Predictions of a model fitted to DFT for materials that may not exist (not simulated directly):

Calculations on the copper(110) [Fm-3m]/PtIn2(110) [Fm-3m] interface, lattice match 3 with ML-r2SCAN+rVV10 yield a shortest nearest-neighbour distance across the interface of 2.52 Å. Calculations on IrSbS (P213) with ML-r2SCAN shifted to the HSE06 gap yield an optical absorption coefficient for vertical transitions at a wavelength of 589 nm of 0.0 per μm. Calculations on CrInMgS4 (Imma) with ML-DFT-r2SCAN yield a V/N of 20.8 Å³/atom. Calculations on CoCeNa2F8 (C2) with ML-r2SCAN+U yield an estimated band gap volume deformation potential of 0.70 eV. With ML-DFT-r2SCAN, we obtain for a neutral O monovacancy in Np3K5O12 (P-62m) a M_tot(with vacancy) − M_tot(pristine) of 0.175 μ_B. With ML-HSE06 with spin–orbit coupling, we obtain for InGaAs (In content 50%)/AlAsSb (Sb content 81.25%) (substrate: GaAs0.0625Sb0.9375(001)) an estimated energy gap of AlAs0.1875Sb0.8125 of 1.46 eV. Calculations on Al0.5625Ga0.4375As/In0.25Al0.75P on GaAs(110) with ML-HSE06 with spin–orbit coupling yield an estimated energy gap of In0.25Al0.75P of 2.17 eV. With ML-DFT-r2SCAN, we obtain for Rb3(CO3)2 (Pnnm) a bulk modulus −V(∂P/∂V) of 24 GPa.